Predictions of a model fitted to DFT:

Formula	Functional	Remark	Conduction band lineup (Si0.75Ge0.25 measured from Si0.28125Ge0.71875) [eV]
interface of SiGe (Ge fraction 0.71875) with SiGe (Ge fraction 0.25), pseudomorphic on GaAs(001)	ML-HSE06 + SOC	this method failed a lab check	-0.4